Machine-learning estimates.

ZrNi2Ga deposited on AlP(110) by ML-r²SCAN with HSE06 band edges (remark: this method failed a lab check) -> electron barrier 0.62 eV
Mo deposited on GaN(10-10) by ML-r²SCAN with HSE06 band edges (remark: this method failed a lab check) -> electron barrier 0.88 eV
IrO2 deposited on F-terminated diamond(111) by ML-r²SCAN with HSE06 band edges (remark: this method failed a lab check) -> electron barrier 2.20 eV
ErS deposited on GaN(0001) by ML-r²SCAN with HSE06 band edges (remark: this method failed a lab check; 4f levels left out) -> electron barrier 0.87 eV
PtBi deposited on Si(100), with Ba segregated at the interface by ML-r²SCAN with HSE06 band edges (remark: this method failed a lab check) -> electron barrier 0.59 eV
Ru2Si deposited on 3C-SiC(110) by ML-r²SCAN with HSE06 band edges (remark: this method failed a lab check) -> electron barrier 0.65 eV
BaSi6 deposited on 4H-SiC(000-1) by ML-r²SCAN with HSE06 band edges (remark: this method failed a lab check) -> electron barrier 1.56 eV
Ti2In5 deposited on GaN(000-1) by ML-r²SCAN with HSE06 band edges (remark: this method failed a lab check) -> electron barrier 0.89 eV
Ta2Co deposited on 4H-SiC(0001) by ML-r²SCAN with HSE06 band edges (remark: this method failed a lab check) -> electron barrier 1.18 eV
ZrGe deposited on InP(100) by ML-r²SCAN with HSE06 band edges (remark: this method failed a lab check) -> electron barrier 0.31 eV
Ta2Co on ZnTe(001) by ML-r²SCAN with HSE06 band edges (remark: this method failed a lab check) -> electron barrier 1.49 eV
CuTe deposited on Ge(111) by ML-r²SCAN with HSE06 band edges (remark: this method failed a lab check) -> electron barrier 0.48 eV